# Values estimated by a neural network for possibly hypothetical materials (not calculations)

Compound	Symmetry	Method	ρ_calc [g/cm3]
ZrHg2S4	I-4	ML-HSE06+D3	6.16
Ca2Eu4GaPH2O12	P1	ML-r²SCAN	6.02
YScCu2	Fm-3m	ML-r²SCAN	5.74
BeRaF4	Cmc21	ML-r²SCAN	5.81